Estimates, from a fitted model

Columns: ML-estimated Debye temperature [K]; ML-estimated volume modulus [GPa]
Ni7Y3Dy3C6, 372 141
BaMo2P2, 341 82
La2B4W5, 341 186
Ir2TbP2, 287 190
Zr0.92Sn0.08Br3.23, 142 13.1
Sn12Al2Mn12Dy2Eu, 301 70
DyS2Au, 176 58
BaAs2O6, 413 91
NaSiTe, 207 26.2
TiO12, 290 13.6
Al4LaSb12 (Im-3, no. 204), 236 49.8
VHfC, 397 190
SrSSn2.9Ge0.1, 202 46.2
InAsPd2, 201 113
Re0.1Ti0.9B2, 1040 257
Zr3Sb, 213 102
NdTi13, 347 94
EuO2, 386 167
ZnNiZr, 328 127
Ti2Ca2Sb2OF2 (I4/mmm, no. 139), 281 71
Fe4Sb10.1Sn1.9, 275 85
AlNb3O6, 584 199
Fe2EuSi2, 365 87
Hf0.61Zr0.39, 237 101